Output of a DFT surrogate for real and hypothetical materials (not simulated directly)

| Crystal | Symmetry | System | Method | Remark | Result |
|---|---|---|---|---|---|
| Ni (001) on top of WO$_{2}$ (100) | - | - | ML-r²SCAN+rVV10 | this method failed a lab check | contact angle 99 ° |
| ordered CdSn$_{0.5}$Si$_{0.5}$As$_{2}$ | I-4, #82 | - | ML-r2SCAN | - | maximum piezoelectric energy-harvesting figure of merit (FOM) 0.10 GPa |
| ZnSrO$_{2}$ | Pna2$_{1}$, #33 | - | ML-r2SCAN | - | m$_{dh}$* 6.0 m0 |
| ZnCd$_{6}$As$_{2}$N | P2$_{1}$/c, #14 | - | ML-r²SCAN+rVV10 | - | cell volume per atom 20.6 Å^3/atom |
| ordered Ni$_{3}$P$_{0.5}$As$_{0.5}$ | P4/mmm, #123 | - | ML-r2SCAN | - | 66 component of the elastic stiffness tensor in Voigt notation 78.0 GPa |
| Pd$_{5}$Ga$_{14}$InSc$_{34}$Zr$_{7}$ | P-3m1, #164 | - | ML-r2SCAN | - | Pugh's ductility index (B/G) 1.81 |
| Ta4Zn3Pt3W9N4 | I4/m | - | ML-r2SCAN | - | formation energy per atom including spin-orbit coupling -0.45 eV per atom |
| Ba$_{2}$S$_{3}$ | I4$_{1}$md, #109 | - | ML-r2SCAN | - | calculated density 4.20 g/cm^3 |
| Ni2(SO3)(SO4) | P-1 | - | ML-r2SCAN | - | Debye temp. (from avg. phonon frequency) 911 K |
| C18H26MgW8O10Nb2 | P-1 | - | ML-r²SCAN+rVV10 shifted to the HSE06 gap | - | direct-transition absorption onset at α = 1 × 10⁴ cm⁻¹ 2.47 eV |
| Mg$_{3}$Se$_{2}$S | Cc, #9 | S on the Se site (S$_{Se}$) | ML-r²SCAN+rVV10 with HSE06 band edges | further charges may be stable | acceptor level (-1/0) below E$_{c}$ 0.01 eV |
| Sr4ZrGeO8 | P21 | - | ML-r2SCAN | - | Poisson coefficient 0.276 |